These calculated values have been blurred a little, so none is exact.

For a hafnium–lanthanum defect pair (HfZr–LaZr) in monoclinic zirconia, the approximate HSE06 hybrid DFT association energy (Fermi energy at mid-gap, energy released on pairing) is about 0.23 eV.
Within approximate HSE06 hybrid DFT, the association energy (neutral defects, energy released on pairing) for As on Si's site next to interstitial O in zinc-blende SiGe (F-43m, an ordered alloy) (remark: As_Si–O_i(+1) can rearrange into a lower defect) comes to 0.28 eV.
What does approximate HSE06 hybrid DFT give for the association energy (neutral defects, energy released on pairing) of a carbon-vacancy complex (CGe–VGe) in diamond-cubic germanium? 0.26 eV.
This section concerns Pt migration by the interstitial mechanism in InP (F-43m, zinc-blende, charge 0), whose migration barrier in all three dimensions in approximate HSE06 hybrid DFT is about 0.99 eV.
Approximate r2SCAN meta-GGA predicts the segregation energy from bulk Si0.5Ge0.5 for interstitial oxygen at the interface of Si0.5Ge0.5 grown on (001)-oriented germanium (0.78×10¹⁴/cm²) (remark: the alloy is an ordered stand-in) to be about -0.11 eV.
Approximate HSE06 hybrid DFT | an yttrium–yttrium defect pair (YAl–YAl) in wurtzite aluminum nitride | association energy (neutral defects, energy released on pairing) | about 0.11 eV
According to approximate r2SCAN meta-GGA, the segregation energy from bulk GaAs for C_As at the Al0.5Ga0.5As/GaAs(001) interface (0.78×10¹⁴/cm²) equals about -0.24 eV.
For C_Si at the a-Ti0.50Si0.50/Si contact (plane 3, site 3, 4 Si neighbours, sample 7), we find the approximate HSE06 + SOC change in electron barrier height (ΔΦB,n) to be 0.29 eV.
The entry for lead occupying Ge or Si lattice sites at the interface of germanium on (111)-oriented silicon (1.95×10¹⁴/cm²) records the approximate r2SCAN meta-GGA segregation energy from bulk Ge as about -0.09 eV.
The approximate r2SCAN meta-GGA GB segregation energy E_seg per defect for the Ru (10-14) grain boundary (structure 2) with C at interstitial site 2 and a vacancy at the loose site is -1.38 eV.
Next is a HfO2(101) [P42/nmc]/HgCdTe2(100) [P-4m2] [zincblende (110)] junction, where approximate r²SCAN+rVV10 puts the work of interfacial separation at 0.33 J m⁻².
The approximate r2SCAN meta-GGA data give the association energy (Y_{Al} (q = 0) + Y_{Al} (q = 0) ⇌ (Y_{Al}-Y_{Al}) (q = 0), energy released on pairing) for an yttrium–yttrium defect pair (YAl–YAl) in w-aluminum nitride as about -0.21 eV.
If approximate HSE06 hybrid DFT is used for substitutional B on the Al or In site at the In0.5Al0.5As/InP(001) heterointerface (1.43×10¹⁴/cm²), the resulting segregation energy from bulk In0.5Al0.5As is -0.1 eV.
Method: approximate r²SCAN+rVV10; property: unrelaxed separation energy per unit area; structure: the RuO2(110)/monolayer arsenene junction; value: about 1.89 J m⁻².
For the E_rel (lowest found at r = 3.85 Å, q = 0, zero at the nearest pair) for a calcium–hafnium defect pair (CaAl–HfAl) in sapphire (alumina), the approximate r2SCAN meta-GGA value is 0.35 eV.
Result for interstitial C in the amorphous film of an a-Co0.50Si0.50/Si contact (site 1, coordinated by 3 Si, sample 1), approximate r²SCAN (Ansatz, on VASP's structure) level, E_seg (bulk → site): -0.9 eV.
Q: What is the approximate r²SCAN+rVV10 with HSE06 band edges valence-band offset (ZrSiO4 minus GaSb) for I41/amd ZrSiO4(100) on F-43m GaSb(110)? A: about -4.80 eV.
For a vacancy–hydrogen defect pair (V_{O}–H_{i}) in rutile tin dioxide, approximate r2SCAN meta-GGA gives the association energy (V_{O} (q = +2) + H_{i} (q = +1) ⇌ (V_{O}-H_{i}) (q = +3), energy released on pairing) as about -0.60 eV.
